ML estimates for known or invented materials:

Formula; Symmetry; Functional; Vibrational contribution to the free energy at 50 K [meV atom⁻¹]
Sb₁₅O₂₀F₆; Fm3̄m; ML-r2SCAN+U; 52
Sr2CuZnO2Te2; P3m1; ML-r²SCAN; 33
ScPt₃; P6₃/mmc; ML-r²SCAN; 25
Ti₅S₄; I4/m; ML-r²SCAN; 46
AlVBiO₆; P4₂nm; ML-r2SCAN+U; 71
ZrRu3; Pm-3m; ML-r²SCAN; 28
CaTiGeO5; P-31m; ML-r²SCAN; 71
Ba₂MnS₃; Pnma; ML-r2SCAN+rVV10; 29
BaMo₄Se₁₀; R3m; ML-r2SCAN+rVV10; 33
RaSrZn₂; R3̄m; ML-r²SCAN; 12
HgCdO2; Pnma; ML-r2SCAN+rVV10; 45
TbAgTe₂; P3̄m1; ML-r2SCAN+rVV10; 15
HgCdGeS4; I-4; ML-r2SCAN+rVV10; 35
Y₉Ir₅; Aea2; ML-r²SCAN; 19
Sc₄Si₂O; I4/mmm; ML-r²SCAN; 44
CaCdB₄O₈; Cc; ML-r2SCAN+U; 110
Ga₅Cu₁₀Si₉; P1; ML-r²SCAN; 37
Li3FeN2; I-42d; ML-r²SCAN; 77
Rb₃Sb (rubidium antimonide); Fm3̄m; ML-r2SCAN+rVV10; 9
GaWReO₆; Pc; ML-r2SCAN+U; 72
Ba₂InSbO₆; Fm3̄m; ML-r²SCAN; 54
Tm2O2Te; P-3m1; ML-r²SCAN; 43
CaSe2F10; C2/c; ML-r2SCAN+rVV10; 53
AuSb4; P21/c; ML-r²SCAN; 17
ZrMnSi; Pnma; ML-r²SCAN; 43
MgSnSO₆; P6₃/m; ML-r²SCAN; 88
LiSiAsTe; Pca2₁; ML-r²SCAN; 40
MgInGa₇Cu₇; I4mm; ML-r²SCAN; 26
Ba2CuZnO2Se2; P3m1; ML-r²SCAN; 32
ScV₂Sn₄RhO₁₂; R3̄; ML-r2SCAN+U; 62
BaY₆Pt₃B₆O₂₄F₂; P3m1; ML-r²SCAN; 88
Zn₅Ni₅Mo₄S₆O₄₀; Cmcm; ML-r²SCAN; 84